Output of a DFT surrogate for possibly hypothetical materials.

## Hf$_5$Sc$_9$Ti$_6$Co$_8$N$_{12}$ (space group No. 139), neutral nitrogen-site vacancy (V$_{N}$), N-rich conditions
ML-r²SCAN results
formation energy: 4.13 eV

## AgAl3As2Te2 (space group P-4m2), neutral Te vacancy, Te-rich
ML-r²SCAN results
formation energy: 1.84 eV

## Sr₂AuN₂Cl (space group Pnma, No. 62), V_Au×, Au-rich
ML-r²SCAN results
formation energy: 1.88 eV

## PbYBi$_3$Si$_3$O$_{13}$ (space group No. 173), neutral oxygen-site vacancy (V$_{O}$), O-rich conditions
ML-r²SCAN+U results
formation energy: 4.70 eV

## KNaSe$_2$O$_7$ (space group No. 2), neutral sodium-site vacancy (V$_{Na}$), Na-rich conditions
ML-r²SCAN results
formation energy: 6.20 eV

## Zr2AlGe (space group P21/m), neutral Ge vacancy, Ge-rich
ML-r²SCAN results
formation energy: 3.54 eV

## KPa$_3$O$_8$ (space group No. 221), neutral oxygen-site vacancy (V$_{O}$), O-rich conditions
ML-r²SCAN results
formation energy: 5.51 eV

## HfRhSi$_2$ (space group No. 129), neutral silicon-site vacancy (V$_{Si}$), Si-rich conditions
ML-r²SCAN results
formation energy: 1.59 eV

## Na(IF$_5$)$_2$(HF$_2$) (space group No. 140), neutral sodium-site vacancy (V$_{Na}$), Na-rich conditions
ML-r²SCAN results
formation energy: 7.12 eV

## Ca$_3$Sm$_3$Zn$_2$RuAu$_2$ (space group No. 99), neutral zinc-site vacancy (V$_{Zn}$), Zn-rich conditions
ML-r²SCAN+rVV10 results
formation energy: 0.96 eV

## Mg$_2$La$_3$N$_4$ (space group No. 12), neutral nitrogen-site vacancy (V$_{N}$), N-rich conditions
ML-r²SCAN results
formation energy: 2.79 eV

## SnO (space group Pnma), neutral O vacancy, O-rich
ML-r²SCAN+rVV10 results
formation energy: 4.31 eV

## CoSi$_2$ (space group No. 123), neutral silicon-site vacancy (V$_{Si}$), Si-rich conditions
ML-r²SCAN results
formation energy: 1.95 eV

## Cs(IF$_5$)$_2$(HF$_2$) (space group No. 140), neutral hydrogen-site vacancy (V$_{H}$), H-rich conditions
ML-r²SCAN results
formation energy: 3.89 eV

## Mg$_2$As$_2$O$_7$ (space group No. 4), neutral magnesium-site vacancy (V$_{Mg}$), Mg-rich conditions
ML-r²SCAN results
formation energy: 10.50 eV

## AcB6 (space group Pm-3m), neutral Ac vacancy, Ac-rich
ML-r²SCAN results
formation energy: 4.32 eV

## BeSiO3 (space group Pnma), neutral Be vacancy, Be-rich
ML-r²SCAN results
formation energy: 8.51 eV

## Rh$_7$Pt (space group No. 225), neutral platinum-site vacancy (V$_{Pt}$), Pt-rich conditions
ML-r²SCAN results
formation energy: 2.09 eV

## Cu$_2$CdGeTeSe$_3$ (space group No. 121), neutral copper-site vacancy (V$_{Cu}$), Cu-rich conditions
ML-r²SCAN+rVV10 results
formation energy: 0.16 eV

## Pb$_3$Sn$_3$O$_{10}$ (space group No. 195), neutral oxygen-site vacancy (V$_{O}$), O-rich conditions
ML-r²SCAN results
formation energy: 1.40 eV

## andalusite (Al$_2$SiO$_5$), neutral aluminum-site vacancy (V$_{Al}$), Al-rich conditions
ML-r²SCAN results
formation energy: 13.30 eV

## Cs$_2$RbBi$_2$Ta$_3$O$_{12}$ (space group No. 12), neutral cesium-site vacancy (V$_{Cs}$), Cs-rich conditions
ML-r²SCAN results
formation energy: 4.56 eV

## TiS$_3$ (space group No. 11), neutral sulfur-site vacancy (V$_{S}$), S-rich conditions
ML-r²SCAN+D4 results
formation energy: 0.39 eV

## Mn3ZnFe3Rh11 (space group P2), neutral Rh vacancy, Rh-rich
ML-r²SCAN results
formation energy: 1.48 eV